Surrogate-model predictions

crystal & functional & remark & ideal work of separation [J m-2] \\
\hline
CaBr$_2$ (010) covered by ZrSi$_2$ (001) & ML-predicted r²SCAN+rVV10 & this method failed a lab check: work of separation & 0.41 \\
Na$_3$OCl (110) covered by Ti$_3$B$_4$ (001) & ML-predicted r²SCAN+rVV10 & this method failed a lab check: work of separation & 1.18 \\
V$_3$Sb (111) covered by Ti$_2$C (111) & ML-predicted r²SCAN+rVV10 & - & 4.38 \\
W$_5$Si$_3$ (110) covered by Pd$_2$Si (11$\bar{2}$1) & ML-predicted r²SCAN+rVV10 & - & 3.65 \\
YN (100) covered by Zr$_2$Si (001) & ML-predicted r²SCAN+rVV10 & this method failed a lab check: work of separation & 2.42 \\
TaTe$_2$ (20$\bar{1}$) covered by Cu$_3$Al (001) & ML-predicted r²SCAN+rVV10 & - & 0.96 \\
CoAsS (010) covered by Pt (100) & ML-predicted r²SCAN+rVV10 & this method failed a lab check: work of separation & 2.66 \\
YSi (001) covered by TiAl (101) & ML-predicted r²SCAN+rVV10 & - & 2.25 \\
Cs$_2$O (0001) covered by SrSn (010) & ML-predicted r²SCAN+rVV10 & this method failed a lab check: work of separation & 0.2 \\
Ta$_3$Al$_2$C (100) covered by TiSi$_2$ (010) [Cmcm] & ML-predicted r²SCAN+rVV10 & - & 3.96 \\
Sc$_2$Te$_3$ (001) covered by BaZrO$_3$ (110) & ML-predicted r²SCAN+rVV10 & - & 1.47 \\
Cmcm CrB(010) on Cmcm Nb2B3(010) & ML-predicted r²SCAN+rVV10 & - & 4.55 \\
Gd$_2$BiO$_2$ (103) covered by WSi$_2$ (101) & ML-predicted r²SCAN+rVV10 & - & 1.74 \\
KI (110) covered by Nb$_5$Ge$_3$ (110) & ML-predicted r²SCAN+rVV10 & this method failed a lab check: work of separation & 0.72 \\
Pnnm Pd2B(110) on Pnnm FeSe2(010) & ML-predicted r²SCAN+rVV10 & this method failed a lab check: work of separation & 1.35 \\
InGaAs$_2$ (100) [zincblende (110)] covered by Sm$_2$O$_2$Te (103) & ML-predicted r²SCAN+rVV10 & - & 0.68 \\